Surrogate-model predictions

Formula & Symmetry & System & Method & Remark & Result \\
\hline
bixbyite indium oxide & - & pair made of P at the O position and Te at the O position & ML-estimated HSE & - & binding energy for P_O′ + Te_O× → (P_O-Te_O)′ (> 0 is attractive) 0.34 eV \\
argutite (germanium dioxide) & - & pair made of S at the O position and a H interstitial defect & ML-predicted HSE & - & binding energy for S_O•••• + H_i• → (S_O-H_i)••••• (> 0 is attractive) -0.93 eV \\
alpha-alumina & R-3c & pair made of Li at the Al position and Mg at the Al position & surrogate HSE & - & binding energy for n-type limit, EF = Ec (> 0 is attractive) -0.99 eV \\
2H-tungsten diselenide & P6_3/mmc & pair made of O at the Se position and Si at the W position & ML-HSE & shallow levels aren't counted & E(1−/2−) - E_VBM 0.76 eV \\
Si2N2O & Cmc21 & C on O's site next to Ge on Si's site & ML-HSE & shallow levels aren't counted & E(1−/2−) - E_VBM 4.07 eV \\
2H-molybdenum disulfide & - & pair made of La at the Mo position and Lu at the Mo position & surrogate HSE & - & binding energy for neutral defects (> 0 is attractive) 0.79 eV \\
diamond cubic Si & Fd-3m & Ag on Si's site next to C on Si's site & surrogate HSE & - & binding energy for Ag_Si× + C_Si× → (Ag_Si-C_Si)× (> 0 is attractive) 0.77 eV \\
monoclinic zirconia & - & pair made of In at the Zr position and Zn at the Zr position & ML-estimated HSE & shallow levels aren't counted & E(0/1−) - E_VBM 0.94 eV \\
alpha-quartz SiO2 & P3221 & As on Si's site next to Sr on Si's site & estimated HSE & shallow levels aren't counted & E(0/1−) - E_VBM 2.41 eV \\
monoclinic ordered Hf0.5Zr0.5O2 & Pc & pair made of F at the O position and a F interstitial defect, ordered alloy & surrogate HSE & - & binding energy for F_O• + F_i× → (F_O-F_i)• (> 0 is attractive) 0.16 eV \\
wurtzite gallium nitride & P6_3mc & pair made of In at the Ga position and P at the Ga position & ML-HSE & shallow levels aren't counted & E(2+/0) - E_VBM 2.94 eV \\
zinc blende gallium arsenide & - & pair made of P at the As position and a Ga monovacancy & ML-estimated HSE & - & binding energy for P_As× + V_Ga′ → (P_As-V_Ga)′ (> 0 is attractive) 0.35 eV \\
CaF2 & Fm-3m & Nb on Ca's site next to S on F's site & ML-predicted HSE & - & binding energy for Nb_Ca••• + S_F•• → (Nb_Ca-S_F)••••• (> 0 is attractive) -0.97 eV \\
wurtzite aluminum nitride & - & pair made of Li at the Al position and a Fe interstitial defect & estimated HSE & - & binding energy for Li_Al′ + Fe_i• → (Li_Al-Fe_i)× (> 0 is attractive) 2.81 eV \\
monoclinic hafnium oxide & P2_1/c & pair made of a Cu interstitial defect and a F interstitial defect & ML-estimated HSE & shallow levels aren't counted & E_CBM - E(2+/1+) 4.7 eV \\
cubic carbon & Fd-3m & W_i diffusion, diamond-cubic, q=+1 & ML-estimated r²SCAN & - & migration barrier 3.21 eV \\